* cubic AlGa3As4 (P-43m), substitutional Si on the Al site, in the growth that favours it most: ML-r2SCAN+rVV10 with HSE06 band edges (remark: further charges may be stable) defect formation energy E^f for a mid-gap Fermi level 0.36 eV
* orthorhombic In2AuNaS4 (Fmm2), Au vacancy, in the growth that favours it most: ML-r2SCAN with HSE06 band edges (remark: further charges may be stable) defect formation energy E^f for a mid-gap Fermi level 0.52 eV
* orthorhombic Li3SbSe4 (Pmn2_1), Li vacancy, in the growth that favours it most: ML-r2SCAN+rVV10 with HSE06 band edges (remark: further charges may be stable) defect formation energy E^f for a mid-gap Fermi level 0.77 eV
* tetragonal HgP2 (P4_32_12), substitutional Ge on the P site, in the growth that favours it most: ML-r2SCAN with HSE06 band edges (remark: further charges may be stable) defect formation energy E^f for a mid-gap Fermi level 0.52 eV
* monoclinic Cd2AsCl2 (P2_1/c), substitutional S on the Cl site, in the growth that favours it most: ML-r2SCAN+rVV10 with HSE06 band edges (remark: further charges may be stable) defect formation energy E^f for a mid-gap Fermi level 0.01 eV
* MgCd2ZnTe4 (I-4), Gd on Mg's site, in the growth that favours it most: ML-r2SCAN+rVV10 with HSE06 band edges (remark: further charges may be stable) defect formation energy E^f for a mid-gap Fermi level 0.93 eV
* rhombohedral In4HgAs4Se (R3m), substitutional Na on the In site, in the growth that favours it most: ML-r2SCAN+rVV10 with HSE06 band edges (remark: further charges may be stable) defect formation energy E^f for a mid-gap Fermi level 2.39 eV
* orthorhombic NiCd2S3 (Imm2), Ni vacancy, in the growth that favours it most: ML-r2SCAN with HSE06 band edges (remark: further charges may be stable) defect formation energy E^f for a mid-gap Fermi level 1.55 eV
* orthorhombic Bi2Se2Te (Pnma), Te vacancy, in the growth that favours it most: ML-r2SCAN+rVV10 with HSE06 band edges (remark: further charges may be stable) defect formation energy E^f for a mid-gap Fermi level 0.69 eV
* cubic AlSb (F-43m), interstitial H: an ML model of the study of a defect (r2SCAN, against HSE06's band edges) (remark: further charges may be stable) ΔH_f of the defect at E_F = E_VBM + E_g/2 in its most favorable growth limit 1.67 eV
* orthorhombic ScYO3 (Ibca), substitutional Na on the Sc site, in the growth that favours it most: ML-r2SCAN with HSE06 band edges (remark: further charges may be stable) defect formation energy E^f for a mid-gap Fermi level 0.08 eV
* triclinic C9H10N2O (P-1), substitutional Si on the H site, in the growth that favours it most: ML-r2SCAN with HSE06 band edges (remark: further charges may be stable) defect formation energy E^f for a mid-gap Fermi level 3.94 eV